Rough figures, taken from calculations and perturbed at random.

The short answer is that the approximate HSE06 hybrid DFT pairing energy for n-type limit, E$_{F}$ = E$_{c}$ (positive means attraction) for gallium-site beryllium complexed with fluorine at an interstitial site in wurtzite GaN (P6$_{3}$mc) (remark: Be_Ga–F_i can rearrange into a lower defect; F_i can rearrange into a lower defect) is about -0.43 eV.
As for an oxygen–silicon divacancy in alpha-quartz SiO$_{2}$ (P3$_{2}$21) (remark: a lower state of v_O–v_Si(+2) may be missing; v_O–v_Si(+2) may not be converged), the pairing energy for (v$_{O}$-v$_{Si}$)$^{+2}$ from v$_{O}^{+2}$ + v$_{Si}^{0}$ (positive means attraction) with approximate r2SCAN meta-GGA comes out at 3.75 eV.
For As on Si's site next to In on Si's site in diamond cubic Si (Fd-3m), the approximate HSE06 hybrid DFT pairing energy for n-type limit, E$_{F}$ = E$_{c}$ (positive means attraction) is 0.58 eV.
As for nitrogen-site carbon complexed with aluminum-site titanium in wurtzite AlN (P6$_{3}$mc), the pairing energy for (C$_{N}$-Ti$_{Al}$)$^{0}$ from C$_{N}^{-1}$ + Ti$_{Al}^{+1}$ (positive means attraction) with approximate PBE0 comes out at 1.29 eV.
Based on approximate r2SCAN meta-GGA, the pairing energy for (C$_{Al}$-Zn$_{Al}$)$^{+1}$ from C$_{Al}^{+1}$ + Zn$_{Al}^{0}$ (positive means attraction) for aluminum-site carbon complexed with aluminum-site zinc in corundum (Al$_{2}$O$_{3}$) is estimated at 0.2 eV.
The value we adopt for the approximate HSE06 hybrid DFT pairing energy for (B$_{C}$-Be$_{C}$)$^{0}$ from B$_{C}^{-1}$ + Be$_{C}^{+1}$ (positive means attraction) of a substitutional boron atom complexed with a substitutional beryllium atom in cubic diamond (C) is about 2.16 eV.
System: oxygen-site fluorine complexed with a missing oxygen atom in cubic Sc$_{2}$O$_{3}$; functional: approximate r2SCAN meta-GGA; pairing energy for (F$_{O}$-v$_{O}$)$^{+3}$ from F$_{O}^{+1}$ + v$_{O}^{+2}$ (positive means attraction): -0.25 eV.
The value we adopt for the approximate PBE0 pairing energy for (N$_{O}$-Ga$_{i}$)$^{+4}$ from N$_{O}^{+1}$ + Ga$_{i}^{+3}$ (positive means attraction) of oxygen-site nitrogen complexed with a gallium self-interstitial in β-Ga$_{2}$O$_{3}$ (remark: N_O–Ga_i(+4) may not be converged) is about -0.6 eV.
Density functional theory with approximate HSE06 hybrid DFT puts the pairing energy for E$_{F}$ = E$_{v}$ + E$_{g}$/2 (positive means attraction) for silicon-site carbon complexed with silicon-site carbon in zinc-blende SiGe (atomically ordered alloy) (remark: C_Si–C_Si can rearrange into a lower defect; C_Si(0) can rearrange into a lower defect) at about -0.1 eV.
For reference, the approximate HSE06 hybrid DFT pairing energy for (N$_{O}$-Na$_{i}$)$^{0}$ from N$_{O}^{-1}$ + Na$_{i}^{+1}$ (positive means attraction) for N on O's site next to interstitial Na in α-quartz SiO2 (P3221) is about 1.2 eV.
With exchange and correlation described by approximate HSE06 hybrid DFT, the pairing energy for (F$_{O}$-N$_{O}$)$^{+5}$ from F$_{O}^{+1}$ + N$_{O}^{+4}$ (positive means attraction) for oxygen-site fluorine complexed with oxygen-site nitrogen in hexagonal La$_{2}$O$_{3}$ (P$\bar{3}$m1) (remark: the host may rearrange around F_O–N_O(+5); F_O–N_O(+5) may not be converged; N_O(+4) may not be converged) is about -0.45 eV.
In approximate r2SCAN meta-GGA, the pairing energy for (Pt$_{Si}$-Na$_{i}$)$^{+2}$ from Pt$_{Si}^{+1}$ + Na$_{i}^{+1}$ (positive means attraction) associated with Pt on Si's site next to interstitial Na in diamond cubic Si (Fd-3m) is -0.2 eV.
Within approximate r2SCAN meta-GGA, the pairing energy for (C$_{O}$-Sn$_{In}$)$^{+7}$ from C$_{O}^{+6}$ + Sn$_{In}^{+1}$ (positive means attraction) for oxygen-site carbon complexed with indium-site tin in bixbyite In$_{2}$O$_{3}$ (remark: C_O–Sn_In(+7) has rearranged away from the named sites; C_O–Sn_In(+7) may not be converged; C_O(+6) may not be converged) comes to -2.55 eV.
